Estimates, from a fitted model

# ML-estimated E_g [electronvolts]; ML-estimated elastic modulus E [gigapascals]; ML-estimated high-frequency dielectric constant; ML-estimated formation enthalpy [eV/atom]
Ir0.27Cr0.63Sb0.84Se (#198) is 0.38, 113, 15, -0.50
ISP is 2.3, 21.6, 6.5, -0.18
Au0.9Ag0.1FeO2 is 1.3, 130, 9, -1.07
BaMn3As2H2O10 is 3.3, 89, 3.2, -1.94
Ba3Bi(VO4)3 is 2.7, 72, 3.9, -2.73
Er3W(BrO2)3 is 3.2, 99, 4.3, -2.96
GaP0.46As0.54 is 2.0, 123, 10, -0.46
BaMoS3 is 0.9, 65, 7.8, -1.49
Ba3In2Se6 is 2.2, 45.9, 5.7, -1.60
Ca3Al2P4 is 2.0, 93, 7.7, -1.16
Rb2ZrI6 (#225) is 2.1, 15.7, 4.1, -1.41
Pr0.796Sc0.199Eu0.005P0.97As0.03O4 is 6.6, 137, 3.2, -3.32
Lu0.29Dy0.71VO4 is 3.6, 139, 4.0, -3.16
Ba4Ge0.26As2.34 is 0.62, 40.5, 11, -1.12
SrSe0.3S0.7 is 4.0, 82, 4.4, -2.43
Rb2ZnSc2Se5 is 1.9, 52, 5.6, -1.63
Li0.5Ti0.05Ge0.95Sn1.75S4 is 1.9, 38.6, 8, -0.57
Pnma PrMgS3 is 2.4, 86, 6.3, -1.93
SnHf0.39Mn0.61Se3 is 0.79, 49.2, 11, -0.76
InSb0.02As0.98 is 0.37, 70, 12, -0.29
P-6m2 CsSrCO3F is 6.4, 56, 2.5, -2.64
Mn2Ge3Se3 is 0.9, 61, 12, -0.42
Dy4Si3Se12 is 2.0, 59, 6.7, -1.36
CaGeS3 is 2.9, 53, 5.0, -1.25
BaScAgTe3 is 1.1, 54, 9, -1.31
Ta1.25Ti0.75NiS5 is 0.23, 84, 20, -1.11
CoRe1.95W0.05O8 is 2.7, 52, 3.8, -1.61
RbErSiS4 is 3.6, 40.0, 4.5, -1.66
NaTeO3 is 3.3, 91, 3.6, -1.48
PrFe2Ag6P7O25 is 2.3, 91, 3.4, -2.07
CsLaSiS4 is 4.0, 34.1, 4.6, -1.74
Hg0.97Ag0.03F2 is 4.1, 43.8, 2.9, -1.59